The numbers that follow are not calculations or measurements: all are machine-learned estimates of what the specified method would give. Some random noise has been added.

In this work, the incremental binding energy (separate cluster and interstitial minus the combined complex, all neutral) for one Fe atom in an interstitial position held at the SnV complex in Ge at the estimated HSE06 level is 3.1 eV.
Applied to a monovacancy with one Sn substituted in its first shell in silicon with an extra Cl atom between lattice sites attached, estimated HSE06 gives the neutral-interstitial binding energy as 3.0 eV.
Estimated binding energy (energy released when two neutral defects form a neutral pair) for an interstitial Cl atom directly beside C at a site normally held by Si in silicon (estimated HSE06): 0.4 eV.
With the estimated HSE06 functional, the trap binding energy (last interstitial only, all species neutral, positive if trapped) for a monovacancy with one Te substituted in its first shell in germanium with an interstitial Pd atom attached works out to 2.71 eV.
The table lists the estimated HSE06 neutral-pair binding energy for a complex of the F interstitial and substitutional La at nearest-neighbour separation in silicon as 2.26 eV.
The pair stabilization energy (energy saved by combining two neutral defects into a neutral complex) that estimated HSE06 assigns to a complex of the Te_Ge substitutional defect and interstitial Al at nearest-neighbour separation in germanium is 1.09 eV.
Entry for the complex formed when a single Cu interstitial joins a dopant-vacancy complex of composition S4V in Si (Fd-3m): estimated HSE06 trap binding energy (last interstitial only, all species neutral, positive if trapped) = 1.1 eV.
For a system consisting of a vacancy with one N and one Sn on neighbouring lattice sites in Si (Fd-3m), the estimated HSE06 vacancy-dopant cluster binding energy (amount by which the neutral cluster lies below all its isolated neutral parts) is about 3.50 eV.
Note that the estimated HSE06 binding energy (separated minus paired, all defects neutral) for a defect pair in Si (Fd-3m) with the Au interstitial next to a single Au atom replacing Si is about 1.4 eV.
Turning to the Ti interstitial trapped by a vacant site bordered by three As in substitutional positions in silicon (remark: all defects neutral), the estimated HSE06 incremental interstitial binding energy amounts to 2.33 eV.
The estimated HSE06 number for the pair stabilization energy (energy saved by combining two neutral defects into a neutral complex) of interstitial vanadium adjacent to interstitial N in SiGe, ordered as zinc blende (the real alloy is random) is about 1.5 eV.
If you need the binding energy of the added interstitial for a complex of one vacancy and four Si on adjoining lattice sites in germanium after capturing a single Nb interstitial (remark: all defects neutral), estimated HSE06 gives 3.5 eV.
In estimated HSE06, the attachment energy (one extra neutral interstitial joining a neutral cluster, positive if bound) associated with a vacant site bordered by two Sn in substitutional positions in Si (Fd-3m) after capturing the Zr_i defect is about 2.2 eV.
At the estimated HSE06 level, the total binding energy for the Mg3AsV complex in silicon (remark: all defects neutral) is 6.3 eV.
Note on Ge with S occupying one Ge site sitting right next to the Li_Ge substitutional defect: binding energy (separated minus paired, all defects neutral) with estimated HSE06 is 2.96 eV.
[estimated HSE06] The interstitial-to-cluster binding energy for an interstitial Nb atom added to the vacancy-centred CV cluster in Si (Fd-3m) (remark: all defects neutral) is 3.9 eV.
For SiGe, ordered as zinc blende (the real alloy is random) with one Ga atom in place of a host Ge atom sitting right next to a single Nb atom replacing Ge, the neutral binding energy (referenced to the two isolated neutral defects, positive if pairing is favoured) expected from estimated HSE06 is 0.8 eV.
